# Surrogate-model predictions for known or invented materials

ML-DFT-r2SCAN run on WV3Ga2Ge2 (space group P3m1) finished: elastic tensor component C12 = 114 GPa
ML-r2SCAN+U run on Pb4B6O13 (space group I-43m) finished: elastic tensor component C12 = 48 GPa
ML-DFT-r2SCAN run on YMg2SnP (space group P4/mmm, no. 123) finished: elastic tensor component C12 = 32 GPa
ML-DFT-r2SCAN run on YRh4Zn5 (space group P4/mmm, no. 123) finished: elastic tensor component C12 = 127 GPa
ML-DFT-r2SCAN run on Ca4InSi4 (space group C2/c, no. 15) finished: elastic tensor component C12 = 29 GPa
ML-DFT-r2SCAN run on La5InAl2 (space group I4/mcm, no. 140) finished: elastic tensor component C12 = 26 GPa
ML-DFT-r2SCAN run on La16In4CuMo (space group P-31m, no. 162) finished: elastic tensor component C12 = 27 GPa
ML-r2SCAN+U run on YZnTi4O8 (space group C2/m, no. 12) finished: elastic tensor component C12 = 113 GPa
ML-DFT-r2SCAN run on ZrCo4Ga (space group F-43m, no. 216) finished: elastic tensor component C12 = 159 GPa
ML-r2SCAN+rVV10 run on SrP (space group Pbca, no. 61) finished: elastic tensor component C12 = 29 GPa
ML-DFT-r2SCAN run on Cs2U2SiO8F2 (space group P2, no. 3) finished: elastic tensor component C12 = 28 GPa
ML-DFT-r2SCAN run on YPd2In (space group P4/mmm, no. 123) finished: elastic tensor component C12 = 94 GPa
ML-DFT-r2SCAN run on ZnZr4S8 (space group P63/mmc, no. 194) finished: elastic tensor component C12 = 43 GPa
ML-DFT-r2SCAN run on HfRh4Ga3 (space group R-3m) finished: elastic tensor component C12 = 172 GPa
ML-DFT-r2SCAN run on Na2ZnSi2O6 (space group Fdd2, no. 43) finished: elastic tensor component C12 = 42 GPa
ML-r2SCAN+rVV10 run on CrPSe3O (space group C2/m, no. 12) finished: elastic tensor component C12 = 29 GPa
ML-r2SCAN+rVV10 run on Sc4BiAs3 (space group Pbcm, no. 57) finished: elastic tensor component C12 = 42 GPa
ML-DFT-r2SCAN run on Ti5Zn4Al (space group P4/mmm, no. 123) finished: elastic tensor component C12 = 60 GPa
ML-r2SCAN+rVV10 run on H22OsC17S3N6 (space group I41/a, no. 88) finished: elastic tensor component C12 = 12 GPa
ML-DFT-r2SCAN run on Zr3Ni4Si4 (space group Immm, no. 71) finished: elastic tensor component C12 = 122 GPa
ML-DFT-r2SCAN run on ScZn2Cu (space group P4/mmm) finished: elastic tensor component C12 = 74 GPa
ML-DFT-r2SCAN run on Y2MoIrGe2 (space group Pmc21) finished: elastic tensor component C12 = 95 GPa
ML-DFT-r2SCAN run on Sr7V9CrGe21Ir7 (space group P4/mmm) finished: elastic tensor component C12 = 62 GPa
ML-r2SCAN+rVV10 run on Ca2Hg3Te4O (space group R3m, no. 160) finished: elastic tensor component C12 = 39 GPa
ML-DFT-r2SCAN run on PrOCl (space group P4/nmm, no. 129) finished: elastic tensor component C12 = 57 GPa
ML-DFT-r2SCAN run on CuNi2GeTe4S9 (space group Amm2, no. 38) finished: elastic tensor component C12 = 22 GPa
ML-DFT-r2SCAN run on WReCo2B2 (space group Pmn21) finished: elastic tensor component C12 = 236 GPa
ML-DFT-r2SCAN run on BaGeZn2Ga (space group P4/mmm, no. 123) finished: elastic tensor component C12 = 30 GPa
ML-DFT-r2SCAN run on Ba3In11 (space group Immm, no. 71) finished: elastic tensor component C12 = 30 GPa
ML-r2SCAN+rVV10 run on CsSiTe2 (space group F-43m, no. 216) finished: elastic tensor component C12 = 12 GPa
ML-DFT-r2SCAN run on CaGe5Se3S5 (space group P21212, no. 18) finished: elastic tensor component C12 = 19 GPa
ML-r2SCAN+rVV10 and r2SCAN run on Ga9Sb7Se9 (space group P3, no. 143) finished: elastic tensor component C12 = 24 GPa